Within ML-r2SCAN+rVV10, the (10-12) surface of Bi2Te2S [P-62c] (from the bulk band edges) is found to have an ionization energy of 5.1 eV.
Within ML-r2SCAN+rVV10, the (123) surface of V5As4Se [Immm, #71] is found to have a work function of 4.6 eV.